Approximate values from a learned model for possibly hypothetical materials (not simulated directly)

ML-r²SCAN predicts that the ZrO$_2$/PtRe interface, with 7 interfacial O atoms per nm² (remark: a learned potential made the glass; this method failed a lab check) has an effective workfunction Φ$_{eff}$ of 5.6 eV.